## MgPt3B2 in P6222
ML-DFT (r2SCAN) results
interband ε_2 at 5 eV: 8.4